Task: estimate the ML model of a learned potential result for amorphous As92Ta8 oxide.
Answer: mass density (ρ) 3.90 g/cc

Task: estimate the ML model of a learned potential result for amorphous 57SrO·31MgO·12TiO2.
Answer: mass density (ρ) 4.01 g/cc